1. AgCoS2 (No. 166), V_{S}, at the chemical potential limit most favorable to the defect: ML-r2SCAN with HSE06 band edges (remark: further charges may be stable) formation energy ΔEf with the Fermi level at the center of the bandgap 1.93 eV
2. ScGa3N4 (Cm), Si on Ga's site, in the growth that favours it most: ML-r2SCAN with HSE06 band edges (remark: further charges may be stable) formation energy ΔEf with the Fermi level at the center of the bandgap -0.81 eV
3. Zn4TeS3 (R3m), P on S's site, in the growth that favours it most: ML-r2SCAN+rVV10 with HSE06 band edges (remark: further charges may be stable) formation energy ΔEf with the Fermi level at the center of the bandgap -0.03 eV
4. In6WO12 (No. 148), Cl_{i}: an ML model of the study of a defect (r2SCAN, against HSE06's band edges) (remark: further charges may be stable) defect formation energy at mid-gap under the most favorable growth conditions 4.74 eV